Surrogate-model predictions (not calculations)

formula & symmetry & method & remark & result \\
\hline
amorphous Hf70B23Ga7 oxide & - & ML-r²SCAN+rVV10 & a learned potential made the glass & mass density ρ$_{m}$ 7.88 g cm⁻³ \\
Yb3AuO6 & P-1 & ML-HSE06 & - & ε$_{inf}$ 4.39 \\
amorphous Al$_{0.5}$Si$_{0.5}$O$_{x}$N$_{y}$ (N/(N+O) = 0.33) & - & ML-HSE06 & a learned potential made the glass & predicted E$_{g}$ including tail states 4.41 eV \\
tetragonal pentatungsten trisilicide (101) covered by cubic BaNbO$_{3}$ (111) & - & ML-r²SCAN+rVV10 & this method failed a lab check & work per unit area to separate the interface into two free surfaces 3.39 J m⁻² \\
amorphous Si45La40Al15 oxide & - & ML-r²SCAN+rVV10 & a learned potential made the glass & modulus of elasticity 79 GPa \\
monoclinic cobalt monogermanide (110)/cubic ScPtSb (110) interface & - & ML-r²SCAN+rVV10 with HSE06 band edges & this method failed a lab check & Schottky barrier Φ$_{n}$ 0.83 eV \\
orthorhombic CsLaMnTe3 & No. 63 & ML-r²SCAN & without LO-TO splitting & top zone-centre optical mode 196 cm⁻¹ \\
titanium nitride (001)/β-YF3-structured yttrium fluoride (010) interface & - & ML-r²SCAN+rVV10 & this method failed a lab check & reversible work per unit area to separate the interface into two free surfaces 0.51 J m⁻² \\
Al0.375Ga0.625P/Al0.625Ga0.375P on In0.25Al0.75As(001) & - & ML-HSE06 + SOC & this method failed a lab check & valence band offset (Al$_{0.375}$Ga$_{0.625}$P relative to Al$_{0.625}$Ga$_{0.375}$P) 0.14 eV \\
monolayer GaTe on Td-MoTe2 & - & ML-r²SCAN+rVV10 & - & unrelaxed interfacial cleavage energy 0.22 J m⁻² \\
molybdenum (110)/scheelite-structured strontium molybdate (001) interface & - & ML-r²SCAN+rVV10 with HSE06 band edges & - & Schottky barrier Φ$_{n}$ 0.80 eV \\
silver tantalate/sodium niobate heterojunction (substrate: SrTiO$_{3}$(001)) & - & an ML model of a dielectric-dependent hybrid + SOC & this method failed a lab check & conduction band offset (NaNbO$_{3}$ relative to AgTaO$_{3}$) -0.49 eV \\